Rough figures, taken from calculations and perturbed at random

{"formula": "zincblende InP", "sg": "No. 216", "case": "C atom occupying a P lattice site neighboring a Zn atom occupying an In lattice site", "xc": "approximate HSE06", "binding energy Eb (isolated defects minus complex) for Fermi level in the middle of the gap [eV]": -0.48}
{"formula": "InGaZnO4", "sg": "P2/m", "case": "Ga on Zn's site next to a vacancy of In, an ordered alloy", "xc": "approximate HSE06", "remark": "Ga_Zn–v_In can rearrange into a lower defect", "binding energy Eb (isolated defects minus complex) for Ga_Zn¹⁺ + V_In³⁻ ⇌ (Ga_Zn-V_In)²⁻ [eV]": 0.73}
{"formula": "diamond cubic Si", "sg": "No. 227", "case": "substitutional Bi neighboring an interstitial N atom", "xc": "approximate HSE06", "binding energy Eb (isolated defects minus complex) for Bi_Si¹⁺ + N_i¹⁻ ⇌ (Bi_Si-N_i)⁰ [eV]": 1.2}
{"formula": "beta-Ga2O3", "sg": "C2/m", "case": "Ca on Ga's site next to Si on Ga's site", "xc": "approximate HSE06", "binding energy Eb (isolated defects minus complex) for Ca_Ga⁰ + Si_Ga¹⁺ ⇌ (Ca_Ga-Si_Ga)¹⁺ [eV]": 0.12}
{"formula": "hexagonal BN", "case": "Mg atom occupying a B lattice site neighboring a Si atom occupying a B lattice site", "xc": "approximate HSE06", "remark": "the host may rearrange around Mg_B–Si_B(-1)", "binding energy Eb (isolated defects minus complex) for Mg_B¹⁻ + Si_B⁰ ⇌ (Mg_B-Si_B)¹⁻ [eV]": 1.36}
{"formula": "monoclinic HfO2", "sg": "No. 14", "case": "Y atom occupying a Hf lattice site neighboring an interstitial F atom", "xc": "approximate HSE06", "remark": "Y_Hf–F_i(0) can rearrange into a lower defect; the host may rearrange around Y_Hf–F_i(0); Y_Hf–F_i can rearrange into a lower defect; F_i(+1) can rearrange into a lower defect; F_i can rearrange into a lower defect", "binding energy Eb (isolated defects minus complex) for Y_Hf¹⁻ + F_i¹⁺ ⇌ (Y_Hf-F_i)⁰ [eV]": 1.04}
{"formula": "2H-MoS2", "sg": "P63/mmc", "case": "Cl on S's site next to Ta on Mo's site", "xc": "approximate HSE06", "binding energy Eb (isolated defects minus complex) for Fermi level at the valence band maximum [eV]": 0.33}
{"formula": "cubic GaAs", "case": "Cu atom occupying a Ga lattice site neighboring a Sn atom occupying a Ga lattice site", "xc": "approximate HSE06", "binding energy Eb (isolated defects minus complex) for neutral defects [eV]": 1.12}
{"formula": "beta-Si3N4", "sg": "No. 176", "case": "B atom occupying a Si lattice site neighboring a Mg atom occupying a Si lattice site", "xc": "approximate HSE06", "binding energy Eb (isolated defects minus complex) for B_Si⁰ + Mg_Si⁰ ⇌ (B_Si-Mg_Si)⁰ [eV]": 0.92}
{"formula": "MgO", "sg": "No. 225", "case": "Al atom occupying a Mg lattice site neighboring a Ga atom occupying a Mg lattice site", "xc": "approximate HSE06", "binding energy Eb (isolated defects minus complex) for Al_Mg¹⁺ + Ga_Mg¹⁺ ⇌ (Al_Mg-Ga_Mg)²⁺ [eV]": -0.52}
{"formula": "bixbyite In2O3", "sg": "Ia-3", "case": "Zr on In's site next to interstitial O", "xc": "approximate HSE06", "binding energy Eb (isolated defects minus complex) for neutral defects [eV]": 1}
{"formula": "baddeleyite (ZrO2)", "case": "C atom occupying an O lattice site neighboring an interstitial F atom", "xc": "approximate HSE06", "remark": "C_O–F_i(+2) can rearrange into a lower defect; C_O–F_i can rearrange into a lower defect; F_i can rearrange into a lower defect", "binding energy Eb (isolated defects minus complex) for C_O³⁺ + F_i¹⁻ ⇌ (C_O-F_i)²⁺ [eV]": 2.12}